Learned estimates of DFT results (not first-principles results).

C7H9N2O4P in P-1
functional: ML-r2SCAN+rVV10
valence-band hole effective mass: 9.0 m_0

Nd3As2Se in Pmmm
functional: ML-r2SCAN
formation energy: -1.95 eV/atom

P42/nmc ZrO2(101) on Pnma SrSnO3(010), fit 4
functional: ML-r2SCAN+rVV10 with HSE06 band edges
valence band offset (ZrO2 relative to SrSnO3): -0.43 eV

Mg12Zr5Rh8W3(110) in P4/nbm
functional: ML-PBEsol
work function: 3.80 eV